Machine-learning estimates, not calculations

At the surrogate HSE06 level, the In_Sn-Zr_Sn complex in rutile SnO2 (P42/mnm) shows a complex binding energy with E_F at the valence band's top of 0.17 eV.
At the ML-HSE06 level, the nearest-neighbour pair of the Na interstitial and Nb on the Mo sublattice in bulk 2H-MoS2 shows a binding energy for E_F pinned at the conduction band's bottom of 0.38 eV.
At the ML-predicted HSE06 level, Cl on O's site next to interstitial C in monoclinic Ga2O3 shows a pair binding energy for a Fermi level at the conduction band's bottom of -0.08 eV.
According to ML-HSE06, the interstitial Y atom with charge +1 in monoclinic HfO2 has a migration energy of 2.52 eV.
According to surrogate HSE06, the Cl_N-Zr_Ga complex in wurtzite GaN (P63mc) (remark: shallow levels aren't counted) has a transition level above valence band (+3/+1) of 2.4 eV.
According to surrogate HSE06, a nearest-neighbor pair of S substituting for O and Al on the In site in bixbyite In2O3 (Ia-3) (remark: shallow levels aren't counted) has a transition level below conduction band (+2/0) of 0.85 eV.
At the ML-estimated HSE06 level, the Mn_Al-Ni_i complex in wurtzite AlN shows a complex binding energy with E_F at the conduction band's bottom of 0.5 eV.
According to surrogate HSE06, diffusing W interstitials carrying total charge 0 in α-Al2O3 has a migration enthalpy of 2.59 eV.
According to ML-HSE06, the P-on-C substitution and interstitial Fe side by side in diamond (remark: shallow levels aren't counted) has a 0/-1 thermodynamic level (from VBM) of 4.21 eV.
According to estimated HSE06, the Bi_Si-K_i pair in diamond cubic Si (Fd-3m) has a binding energy with pair and constituents neutral of 0.11 eV.
According to surrogate HSE06, a complex of Fe substituting for La and an extra Fe atom between lattice sites at nearest-neighbour separation in hexagonal La2O3 (P-3m1) has a binding energy (positive if they attract) (Fe_La(0) + Fe_i(+3) → Fe_La–Fe_i(+3)) of 0.83 eV.
At the estimated r2SCAN level, vacancy-assisted Mg on Ag sites (with V_Ag) in Ag (Fm-3m) (fcc) shows a diffusion barrier of 0.56 eV.